Estimated by a model fitted to DFT

[ML-estimated HSE] 4H-silicon carbide, Se_{C}–Be_{Si} center (remark: shallow levels aren't counted): (0/+) donor level above the valence band = 0.05 eV
[ML-predicted HSE] silicon (Si), Pd_{Si}–Pd_{Si} center (remark: shallow levels aren't counted): (+/2+) double donor level above the valence band = 0.05 eV
[ML-HSE] monoclinic hafnium oxide in P21/c, V_{O}–I_{O} center (remark: shallow levels aren't counted): (2-/-) double acceptor level above the valence band = 5.5 eV
[estimated HSE] ordered Hf0.5Zr0.5O2 in Pc, V_{O}–Zn_{Hf} center, an ordered alloy (remark: shallow levels aren't counted): (0/2+) transition level above the valence band = 0.92 eV
[estimated HSE] monoclinic gallium oxide, Zr_{Ga}–Si_{O} center (remark: shallow levels aren't counted): (-/+) transition level above the valence band = 3.17 eV
[surrogate HSE] beta-silicon nitride, Sc_{Si}–Sc_{Si} center (remark: shallow levels aren't counted): (-/0) acceptor level above the valence band = 0.7 eV
[ML-HSE] wurtzite AlN in P63mc, vacancy of Al next to interstitial C (remark: shallow levels aren't counted): (+/3+) transition level above the valence band = 0.81 eV
[surrogate HSE] monoclinic zirconia in P21/c, K_{Zr}–Fe_{Zr} center (remark: shallow levels aren't counted): (0/+) donor level above the valence band = 0.94 eV
[estimated HSE] gallium nitride (GaN), Be_{i}–O_{N} center (remark: shallow levels aren't counted): (+/3+) transition level above the valence band = 2.56 eV